Machine-learning estimates, not calculations

We ran estimated r²SCAN+rVV10 on Pm-3m ScPt3(111) on Pm-3m TmAu(110) and found that its interfacial work of separation is 3.54 J/m².
We ran estimated r²SCAN+rVV10 on Pm-3m AuZn(100) on Pa-3 PdSb2(110) and found that its interfacial work of separation is 1.88 J/m².
When cubic BP(111)B on a trigonal Hf2N2S(0001) substrate is calculated with estimated r²SCAN+rVV10, the interfacial work of separation is 1.24 J/m².
We ran estimated r²SCAN+rVV10 on orthorhombic Zr3AlN(001) on a cubic CdF2(111) substrate (remark: this method failed a lab check: work of separation) and found that its interfacial work of separation is 2.21 J/m².
We ran estimated r²SCAN+rVV10 on L12 Ni3Si(110) on a trigonal SiO2(10-10) substrate (remark: this method failed a lab check: work of separation) and found that its interfacial work of separation is 2.64 J/m².
When rhombohedral PdCoO2(01-12) on a monoclinic ZnSiO3(110) substrate is calculated with estimated r²SCAN+rVV10 (remark: this method failed a lab check: work of separation), the interfacial work of separation is 0.99 J/m².
When D03 Fe3Al(111) on an orthorhombic YGe(001) substrate is calculated with estimated r²SCAN+rVV10, the interfacial work of separation is 2.53 J/m².
When CsCl-type NdCd(111) on a hexagonal TaSi2(10-11) substrate is calculated with estimated r²SCAN+rVV10, the interfacial work of separation is 2.75 J/m².
When Pmmn Ag3Sn(021) on Im-3m Nb(110) is calculated with estimated r²SCAN+rVV10, the interfacial work of separation is 2.82 J/m².
We ran estimated r²SCAN+rVV10 on hexagonal Nb2AlC(0001) on a L12 CuAu3(100) substrate and found that its interfacial work of separation is 4.28 J/m².
We ran estimated r²SCAN+rVV10 on Fd-3m HfW2(111) on Fm-3m Pd(100) and found that its interfacial work of separation is 5.77 J/m².
When tetragonal Na2HgO2(001) on a tetragonal SnO2(110) substrate is calculated with estimated r²SCAN+rVV10, the interfacial work of separation is 0.64 J/m².
When hexagonal WN(10-10) on a hexagonal perovskite Ba5Nb4O15(0001) substrate is calculated with estimated r²SCAN+rVV10 (remark: this method failed a lab check: work of separation), the interfacial work of separation is 0.65 J/m².
When tetragonal TiSb2(101) on an orthorhombic Na2PtO2(011) substrate is calculated with estimated r²SCAN+rVV10 (remark: this method failed a lab check: work of separation), the interfacial work of separation is 0.9 J/m².
When hexagonal LaZn5(11-21) on an α-V3S(110) substrate is calculated with estimated r²SCAN+rVV10, the interfacial work of separation is 2.39 J/m².
When P63mc Ru7B3(0001) on Pm-3m TiTc(111) is calculated with estimated r²SCAN+rVV10, the interfacial work of separation is 5.22 J/m².
We ran estimated r²SCAN+rVV10 on Fd-3m YRh2(110) on P42/mnm CrO2(101) and found that its interfacial work of separation is 3.43 J/m².
We ran estimated r²SCAN+rVV10 on tetragonal NbPd3(112) on a hexagonal Ti(10-10) substrate and found that its interfacial work of separation is 4.3 J/m².
We ran estimated r²SCAN+rVV10 on cubic HfN(100) on a tetragonal MoO2(001) substrate and found that its interfacial work of separation is 3.01 J/m².
We ran estimated r²SCAN+rVV10 on γ′-Cu3Al(100) on a hexagonal Ta2AlC(0001) substrate and found that its interfacial work of separation is 4.44 J/m².
When bcc Na(110) on a cubic NdSe(100) substrate is calculated with estimated r²SCAN+rVV10, the interfacial work of separation is 0.5 J/m².
When hexagonal Hf(0001) on a hexagonal Sc2O2S(0001) substrate is calculated with estimated r²SCAN+rVV10 (remark: this method failed a lab check: work of separation), the interfacial work of separation is 1.83 J/m².
We ran estimated r²SCAN+rVV10 on Pm-3m ScPt3(100) on Aem2 Bi2TeO5(100) (remark: this method failed a lab check: work of separation) and found that its interfacial work of separation is 1.9 J/m².
When CsCl-type TlCl(110) on a cubic AlP(110) substrate is calculated with estimated r²SCAN+rVV10, the interfacial work of separation is 0.92 J/m².